ML estimates for known or invented materials

formula, space group, method, figure of merit ρ0λ [×10⁻¹⁶ Ω m²]
MgZr2, "P6/mmm, No. 191", ML-DFT (r2SCAN), 13.7